Crystal; Space group; Method; Bulk modulus [GPa]
RuULiO6; C222_1; ML-DFT (r2SCAN); 115